Predictions of a model fitted to DFT for materials that may not exist (not first-principles results).

With ML-r²SCAN+U, we obtain for Ca₃BiTi₄O₁₂ [Pm, no. 6] an elastic shear modulus of 86 GPa.
Calculations on Hf8MnCo14Te13 [I4/mmm] with ML-r²SCAN+rVV10 yield an elastic shear modulus of 44 GPa.
With ML-DFT (r2SCAN), we obtain for BaBi₂GeC [P4/mmm, no. 123] an elastic shear modulus of 30 GPa.
With ML-DFT (r2SCAN), we obtain for Pb (lead) [P6₃/mmc, no. 194] an elastic shear modulus of 10 GPa.
With ML-r²SCAN+rVV10, we obtain for C12H8Hg2Br4N6 [P-1] an elastic shear modulus of 6 GPa.
With ML-DFT (r2SCAN), we obtain for Al₂InSi₂GeRuAu₂ [Cmmm, no. 65] an elastic shear modulus of 39 GPa.
Calculations on AgTi3S6 [P-31c] with ML-DFT (r2SCAN) yield an elastic shear modulus of 28 GPa.
With ML-DFT (r2SCAN), we obtain for Na4CrTi3S8 [R3m] an elastic shear modulus of 38 GPa.